InNaRb<sub>2</sub>Br<sub>6</sub> [P2<sub>1</sub>/c] by ML-r2SCAN+rVV10 → valence-band hole effective mass 6.2 m_e